Estimated by a model fitted to DFT

{"formula": "InBi(001)/ScS(100)", "xc": "ML-predicted r2SCAN+rVV10", "work of separation [J/m²]": 0.52}
{"formula": "Co2FeGa(111)/BaO2H2(001)", "xc": "ML-predicted r2SCAN+rVV10", "remark": "this method failed a lab check: work of separation", "work of separation [J/m²]": 1.25}
{"formula": "TaNi2(112)/ZrB2(10-11)", "xc": "ML-predicted r2SCAN+rVV10", "work of separation [J/m²]": 4.58}
{"formula": "LaRu2(110)/Rh(110)", "xc": "ML-predicted r2SCAN+rVV10", "work of separation [J/m²]": 4.92}
{"formula": "YB4(001)/K2PtCl6(100)", "xc": "ML-predicted r2SCAN+rVV10", "remark": "this method failed a lab check: work of separation", "work of separation [J/m²]": 1.26}
{"formula": "Nb3Si2(100)/CuTe(001)", "xc": "ML-predicted r2SCAN+rVV10", "work of separation [J/m²]": 1.71}
{"formula": "SiTe2(0001)/NbRh3(100)", "xc": "ML-predicted r2SCAN+rVV10", "work of separation [J/m²]": 2.82}
{"formula": "ZrNi3(0001)/YIr2(111)", "xc": "ML-predicted r2SCAN+rVV10", "work of separation [J/m²]": 4.24}
{"formula": "Co2FeAl(110)/Nb3B4(001)", "xc": "ML-predicted r2SCAN+rVV10", "work of separation [J/m²]": 4.33}
{"formula": "Ag(100)/K2Te(111)", "xc": "ML-predicted r2SCAN+rVV10", "remark": "this method failed a lab check: work of separation", "work of separation [J/m²]": 0.38}
{"formula": "YGe3(010)/GaP(110)", "xc": "ML-predicted r2SCAN+rVV10", "remark": "this method failed a lab check: work of separation", "work of separation [J/m²]": 1.69}
{"formula": "Mg2Sn(111)/WS2(0001)", "xc": "ML-predicted r2SCAN+rVV10", "work of separation [J/m²]": 0.5}
{"formula": "LaMg(100)/ZrPtGe(001)", "xc": "ML-predicted r2SCAN+rVV10", "work of separation [J/m²]": 3.48}
{"formula": "Fm-3m TiC(100) on Cc Cu2SiSe3(010)", "xc": "ML-predicted r2SCAN+rVV10", "remark": "this method failed a lab check: work of separation", "work of separation [J/m²]": 1.1}
{"formula": "cubic CuI(111)A/Li2Se(111)", "xc": "ML-predicted r2SCAN+rVV10", "work of separation [J/m²]": 0.55}
{"formula": "P21212 Pd7Se4(110) on P63/mmc K3Sb(0001)", "xc": "ML-predicted r2SCAN+rVV10", "remark": "this method failed a lab check: work of separation", "work of separation [J/m²]": 1.07}
{"formula": "RuAl(100)/WB2(10-12)", "xc": "ML-predicted r2SCAN+rVV10", "work of separation [J/m²]": 5.57}
{"formula": "Ti(0001)/Ba2BiSbO6(10-11)", "xc": "ML-predicted r2SCAN+rVV10", "remark": "this method failed a lab check: work of separation", "work of separation [J/m²]": 3.13}
{"formula": "Cmcm VB(010) on Cmcm V2B3(111)", "xc": "ML-predicted r2SCAN+rVV10", "work of separation [J/m²]": 4.99}
{"formula": "HfRu(111)/CoAl(110)", "xc": "ML-predicted r2SCAN+rVV10", "work of separation [J/m²]": 4.26}
{"formula": "Pt6Si5(001)/NbB2(0001)", "xc": "ML-predicted r2SCAN+rVV10", "work of separation [J/m²]": 4.84}
{"formula": "tetragonal MoO2(100)/CuSe2(010)", "xc": "ML-predicted r2SCAN+rVV10", "work of separation [J/m²]": 0.77}
{"formula": "Cu15Si4(100)/MgSb2O6(100)", "xc": "ML-predicted r2SCAN+rVV10", "remark": "this method failed a lab check: work of separation", "work of separation [J/m²]": 1.88}
{"formula": "RhSi(110)/NbPd3(001)", "xc": "ML-predicted r2SCAN+rVV10", "work of separation [J/m²]": 3.99}
{"formula": "P63/mmc Ru(10-11) on Fddd TiSi2(001)", "xc": "ML-predicted r2SCAN+rVV10", "work of separation [J/m²]": 5.39}
{"formula": "Ca4Sb2O(001)/BaHfN2(001)", "xc": "ML-predicted r2SCAN+rVV10", "work of separation [J/m²]": 0.49}
{"formula": "Pm-3n V3Sb(100) on Pm-3n V3Si(100)", "xc": "ML-predicted r2SCAN+rVV10", "work of separation [J/m²]": 5.01}
{"formula": "Tc(0001)/Ti2O(01-11)", "xc": "ML-predicted r2SCAN+rVV10", "work of separation [J/m²]": 4.11}
{"formula": "TaP(001)/ZrH2(112)", "xc": "ML-predicted r2SCAN+rVV10", "work of separation [J/m²]": 4.06}
{"formula": "Ti3AlC2(0001)/RuAl(111)", "xc": "ML-predicted r2SCAN+rVV10", "work of separation [J/m²]": 5.44}
{"formula": "Gd2BiO2(001)/MoSi2(001)", "xc": "ML-predicted r2SCAN+rVV10", "work of separation [J/m²]": 2.57}
{"formula": "NiSi2(110)/MnS(100)", "xc": "ML-predicted r2SCAN+rVV10", "remark": "this method failed a lab check: work of separation", "work of separation [J/m²]": 0.8}